Predictions of a model fitted to DFT for known or invented materials (not simulated directly):

ML-HSE gives LiCu3HfSeS3 (space group R3m, rhombohedral) an estimated band gap of 2.74 eV.
ML-DD-r²SCANH with spin-orbit coupling predicts that MgB2Te4 (space group I422, tetragonal) has an estimated band gap of 1.46 eV.
ML-HSE gives Ba2Y3Sc3Te5As2N2 (space group Pc) an estimated band gap of 0.86 eV.
ML-HSE predicts that Pd2PtGa2 (space group P3m1, trigonal) has an estimated band gap of 0.00 eV.
ML-HSE predicts that Er2HfO5 (space group Pnma, orthorhombic) (remark: 4f levels left out) has an estimated band gap of 5.38 eV.
ML-HSE predicts that LiMoS2F3 (space group Imma, orthorhombic) has an estimated band gap of 2.15 eV.
ML-HSE gives Sr3In2N4 (space group Pnna, orthorhombic) an estimated band gap of 1.67 eV.
ML-DD-r²SCANH with spin-orbit coupling predicts that Li4TeS4O15 (space group P2_1/c, monoclinic) has an estimated band gap of 7.29 eV.
ML-HSE gives SrReN3 (space group C2/c, monoclinic) an estimated band gap of 3.03 eV.
ML-HSEsol gives Sr2LaO (space group Cmcm, orthorhombic) an estimated band gap of 0.00 eV.
ML-DD-r²SCANH with spin-orbit coupling predicts that GeS2 (space group P-3m1, trigonal) has an estimated band gap of 1.71 eV.
ML-G0W0 with spin-orbit coupling gives Hf2SnO6 (space group Imma, orthorhombic) an estimated band gap of 4.92 eV.